MgZnGe2As2P2 (No. 11) / ML-r2SCAN meta-GGA / average LTC at room temperature excluding isotope scattering, from r2SCAN Boltzmann transport calculations: 10.9 W/mK
Sn (I41/amd), dilute Pt solute / ML-r2SCAN meta-GGA / enthalpy of solution from the pure element: -0.53 eV
YB2 on H-terminated diamond(001) / ML-r²SCAN with HSE06 band edges (remark: this method failed a lab check) / φ_Bn: 4.02 eV
Y2Si2O7 (No. 227), Si_Y center / ML-DD-RSH-CAM (remark: further charges may be stable) / acceptor ionization energy (0/−): 6.77 eV
Ni(111)/Ta2Si(101) (CuAl2 structure) interface / ML-r²SCAN+rVV10 (remark: this method failed a lab check) / work of separation: 4.69 J/m²
Na3BiN(11-22) slab (No. 194) / ML-r2SCAN meta-GGA / ionisation energy: 2.73 eV
Y5CoRh4 (No. 123) / ML-r2SCAN meta-GGA / enthalpy of formation: -0.71 eV/atom
YVNb3 (Ibca) / ML-r2SCAN meta-GGA / shear modulus: 32.0 GPa
ZnDy2Be2P4ON10 (Cmm2) / ML-r2SCAN meta-GGA (remark: 4f levels left out) / predicted energy band gap: 3.73 eV
Ba2IrNbO6 (No. 225), K_Ba center / an ML model of the study of a defect (r²SCAN, against HSE06's band edges) (remark: further charges may be stable) / ΔH_f of the defect at E_F = E_VBM + E_g/2 in its most favorable growth limit: -0.71 eV
InAlAs2(001) covered by HfMo2 / ML-r²SCAN with HSE06 band edges (remark: this method failed a lab check) / φ_Bn: 0.51 eV
AlAs(110) covered by Pd3P / ML-r2SCAN meta-GGA / interfacial energy per unit area (γ_int): 0.53 J/m²
Hg2GeO4 (Pnma) / ML-r2SCAN meta-GGA / effective mass (holes): 2.17 mₑ
Y2As4O9 (No. 2) / ML-r2SCAN meta-GGA / effective mass (holes): 3.4 mₑ
CuBe3O4 (No. 121) / ML-r2SCAN meta-GGA / ε_s: 10.0
MgZnHfS4 (No. 91) / ML-r²SCAN+rVV10 / predicted energy band gap: 1.26 eV
amorphous Ta–Nb–Al–O (13.2 at.% Ta, 10.1 at.% Nb, 7.4 at.% Al and 69.3 at.% O) / ML-r²SCAN+rVV10 (remark: a learned potential made the glass) / Young's modulus of elasticity: 84 GPa
Al8Te6Se3S3 (No. 188), V_Se⁰ center, at the Se-rich extreme / ML-r²SCAN+rVV10 / defect formation energy: 2.93 eV
La2GdCu9Ni2 (No. 131) / ML-r2SCAN meta-GGA / Drude plasma energy ħΩ_p: 3.44 eV
cubic ZrIr3(111)/hexagonal CdSe(10-10) stack / ML-r²SCAN+rVV10 (remark: this method failed a lab check) / work of separation: 1.85 J/m²
amorphous Al46Ag34Ge14In6 oxide / ML-r²SCAN with HSE06's shift (remark: a learned potential made the glass; this method failed a lab check) / predicted Tauc gap: 3.21 eV
Ba12Sr18As15P5 (No. 8) / ML-r²SCAN+rVV10 / bulk modulus: 36.7 GPa
MgCr4O8 (No. 166) / ML-r²SCAN+U / enthalpy of formation: -2.27 eV/atom
MgSe (No. 225), 300 K / ML-r2SCAN meta-GGA / isotope-pure lattice thermal conductivity (LTC): 10.4 W/mK
BaZrNb2Rh4Au2 (C2/m) / ML-r2SCAN meta-GGA / shear modulus: 35.1 GPa
NdCdO4 (No. 65) / ML-HSE06 with spin-orbit coupling (remark: 4f levels left out) / predicted energy band gap: 1.24 eV
PdCoO2 on AlGaN2(10-10) / ML-r²SCAN with HSE06 band edges (remark: this method failed a lab check) / φ_Bn: 2.36 eV
SiGe(001) covered by Ca2In / ML-r2SCAN meta-GGA / interfacial energy per unit area (γ_int): -0.26 J/m²
InGa3As2Se3S3 (I-4) / ML-HSE06 hybrid DFT / high-frequency relative permittivity: 6.90
amorphous Si–Mg–Y–O–N (32 at.% Si, 5.5 at.% Mg, 2 at.% Y, 36.3 at.% O and 24.2 at.% N) / ML-r2SCAN meta-GGA (remark: a learned potential made the glass) / formation energy per atom (ΔE_f): -2.13 eV/atom
trigonal CaMg2Sb2(0001) deposited on hexagonal Si3N4(0001) / ML-r²SCAN+rVV10 with HSE06 band edges / E_v(CaMg2Sb2) - E_v(Si3N4): 1.49 eV
Gd3PtBi (No. 62) / ML-r²SCAN+rVV10 / enthalpy of formation: -1.02 eV/atom